These notes report only estimates from a machine-learned model of what the named methods would give, not calculations or measurements. Some random noise has been added.

In the surrogate HSE06 description of a pair made of a silicon substitutional and a magnesium substitutional in germanium (Ge), the binding energy (neutral defects, positive if bound) is 0.18 eV.
With the surrogate r2SCAN functional, the segregation energy (minimum dopant energy over interface sites minus its energy within the semiconductor) for the Y3Si5/Ge(111) interface with one Cu atom in an interstitial position (remark: an idealized interface) works out to -0.9 eV.
Note on a substitutional Se atom at the interface of Si(110) with an overlayer of NbGe2 (remark: an idealized interface): energy of segregation (dopant at the optimal interface site minus dopant in the semiconductor) with surrogate r2SCAN is -2.5 eV.
The binding energy of the complex (neutral pair from neutral constituents, positive means attraction) obtained with surrogate HSE06 for an oxygen vacancy next to a barium atom occupying a titanium lattice site in rutile TiO₂ is 5.43 eV.
At the surrogate HSE06 level, the neutral-interstitial binding energy for a monovacancy with one Sn substituted in its first shell in silicon with an extra W atom between lattice sites attached is about 2.7 eV.
For Fe_Ge–Cr_i in Ge (germanium), the binding energy of the complex (neutral defects, positive = bound) expected from surrogate HSE06 is about 2.49 eV.
At the surrogate HSE06 level, the Eb for neutral pair from neutral constituents (positive means attraction) for a complex of chromium replacing silicon and vanadium in an interstitial position in zincblende SiGe (F-43m, cubic, ordered arrangement of the alloy atoms) is 2.6 eV.
Property: complex binding energy (isolated defects minus complex) for neutral defects; system: a pair made of a Sc-on-Ge substitution and a Zn-on-Si substitution in zincblende GeSi (an ordered alloy); surrogate HSE06 value: 1.3 eV.
The surrogate HSE06 binding energy (positive if they attract) (between neutral defects) for a Co–Ta defect pair (Coᵢ–Ta_Si) in zinc-blende GeSi (alloy with ordered site occupancy) is 1.64 eV.
System: the defect in Ge made by adding the O interstitial to a single S4V defect; functional: surrogate HSE06; sequential binding energy (energy with which the preformed neutral cluster holds one further neutral interstitial): 1.3 eV.
The surrogate HSE06 functional places the binding energy (positive if they attract) (between neutral defects) for Bi at the Ca position next to Ni at the Ca position in CaF2 (Fm-3m) at 0.87 eV.
For a sodium–copper defect pair (Na_i–Cu_Zr) in monoclinic ZrO2, the association energy for neutral defects (positive = bound) expected from surrogate HSE06 is 4.7 eV.
The surrogate HSE06 result for the binding energy Eb for neutral pair from neutral constituents (positive if bound) of a vacancy of O next to Sr on Zn's site in wurtzite ZnO (P63mc) is 0.3 eV.
Evaluating the pair binding energy for neutral defects (positive if bound) for the N_Ge–Mn_Ge center in zinc blende Si0.5Ge0.5 (chemically ordered alloy) with surrogate HSE06 gives 1.3 eV.
Using surrogate r2SCAN, we find that the impurity-modified work of separation for Li2O(111) (antifluorite type) covered first with 7.9 atoms/nm² of C and then with Al(111) (remark: not checked against measurements) is 0.7 J/m^2.
The surrogate HSE06 value of the pair binding energy for neutral pair from neutral constituents (energy released on pairing) for the V_B–Au_i pair in hexagonal BN is about 4.9 eV.
